{"formula": "monoclinic Li₄Be₃Si₂N₆", "sg": "C2/m", "xc": "ML-r2SCAN, quasi-harmonic to first order", "mean linear thermal expansion at 300 K by r2SCAN [10⁻⁶/K]": 10.3}
{"formula": "triclinic Ca₂AuI₇", "sg": "P1̄", "xc": "ML-r2SCAN+rVV10, quasi-harmonic to first order", "mean linear thermal expansion at 300 K by r2SCAN [10⁻⁶/K]": 24.5}
{"formula": "triclinic V₄Cr₃Cd₃O₁₆", "sg": "P1̄", "xc": "ML-r2SCAN, quasi-harmonic to first order", "mean linear thermal expansion at 300 K by r2SCAN [10⁻⁶/K]": 6.2}
{"formula": "orthorhombic LuScMoO₆", "sg": "Ccce", "xc": "ML-r2SCAN, quasi-harmonic to first order", "mean linear thermal expansion at 300 K by r2SCAN [10⁻⁶/K]": 6.9}
{"formula": "tetragonal MgInAlTe₄", "sg": "I4̄", "xc": "ML-r2SCAN+rVV10", "mean linear thermal expansion at 300 K [ppm/K]": 7.9}
{"formula": "tetragonal Mn₂GeO₆", "sg": "P4₂/mnm", "xc": "ML-r2SCAN, quasi-harmonic to first order", "mean linear thermal expansion at 300 K by r2SCAN [10⁻⁶/K]": 4.9}
{"formula": "Nd2PdPb", "sg": "I4/mcm", "xc": "ML-r2SCAN, quasi-harmonic to first order", "mean linear thermal expansion at 300 K by r2SCAN [10⁻⁶/K]": 15.1}
{"formula": "triclinic Mg₁₂Ta₃BiO₂₀", "sg": "P1̄", "xc": "ML-r2SCAN, quasi-harmonic to first order", "mean linear thermal expansion at 300 K by r2SCAN [10⁻⁶/K]": 9.0}